(010)-oriented Cs2 O2 Pb1 surface (Pc, no. 7) / ML-r2SCAN+rVV10 / ionisation energy: 2.90 eV
MgHgBr4 (P21/c), (011) surface / ML-r2SCAN / ionisation energy: 7.30 eV
(010)-oriented Mg3 S1 Te2 surface (C2/c, no. 15) / ML-r2SCAN+rVV10 / ionisation energy: 5.24 eV
(100)-oriented Bi6 Ce1 O12 surface (P1, no. 1) / ML-r2SCAN / ionisation energy: 5.06 eV
(110)-oriented Br9 K2 Nb3 surface (C2/m, no. 12) / ML-r2SCAN / ionisation energy: 4.81 eV
YAl3O6 (Ia-3), (111) surface / ML-r2SCAN / ionisation energy: 6.35 eV
(001)-oriented As2 B6 K1 P7 Zn4 surface (C2/c, no. 15) / ML-r2SCAN / ionisation energy: 2.36 eV
(101)-oriented C2 N4 Ni1 Zn1 surface (I212121, no. 24) / ML-r2SCAN / ionisation energy: 5.50 eV
Sr4GeS5 (I4), (130) surface / ML-r2SCAN+rVV10 / ionisation energy: 4.53 eV
(10-11)-oriented Ag8 F29 Ga3 Si3 surface (R-3, no. 148) / ML-r2SCAN / ionisation energy: 6.88 eV
Ba2SiS4 (barium thiosilicate) (P21, no. 4), (10-1) face / ML-r2SCAN / ionisation energy: 4.63 eV
(010)-oriented Cd2 Hg1 S3 surface (Cmc21, no. 36) / ML-r2SCAN / ionisation energy: 6.13 eV